crystal  space group  case  theory  surface formation energy [J m⁻²]
B4PF9  Pnma  (111) surface  ML-r2SCAN meta-GGA  0.04
Cd15Be16AlPTe31  P1  (1-10) surface  ML-r2SCAN meta-GGA  0.33
AgHgGaS3  I-42d  (105) surface  ML-r2SCAN meta-GGA  0.38
Mg2Al7  P-31m  (10-10) surface  ML-r2SCAN meta-GGA  0.86